Within ML-r²SCAN, the La₂BeO₄ (110) surface (I4̄2d) is found to have an IP of 5.0 eV.

the LaPbO₂N (210) surface (Pna2₁) was studied in ML-r²SCAN, where its IP equals 4.5 eV.

the GeSCl₂ (001) surface (Pnna) was studied in ML-r2SCAN+rVV10, where its IP equals 7.4 eV.

the Ag₈Al₇SbO₁₆ (011̄) surface (P1) was studied in ML-r²SCAN, where its IP equals 5.6 eV.

Within ML-r2SCAN+rVV10, the Sr₃(BO₃)P (101̄2) surface (P6₃/mmc) is found to have an IP of 2.2 eV.

Within ML-r²SCAN, the CsBe₂PH₂ (021) surface (Cmcm) is found to have an IP of 4.0 eV.

the Zn₃Se₂S (101̄1) surface (R3̄m) was studied in ML-r2SCAN+rVV10, where its IP equals 5.9 eV.

Within ML-r2SCAN+rVV10, the SnCr₂S₄ (100) surface (P2₁/c) is found to have an IP of 5.0 eV.

The (201) surface of Y2BeAl2O7 (P-421m) was studied in ML-r²SCAN, where its IP equals 6.1 eV.

The (110) surface of W2NbO2N3 (Cmcm) was studied in ML-r²SCAN, where its IP equals 4.7 eV.

the Tl₂CdF₈ (010) surface (Cm) was studied in ML-r²SCAN, where its IP equals 9.3 eV.

Within ML-r2SCAN+rVV10, the SrPdS₂ (103) surface (I4₁/amd) is found to have an IP of 4.8 eV.